At the ML-r2SCAN+rVV10 level, monoclinic Rb<sub>2</sub>Ac<sub>2</sub>PaS<sub>6</sub> in C2/m, no. 12 shows a mean electron mass of 3.4 m_e.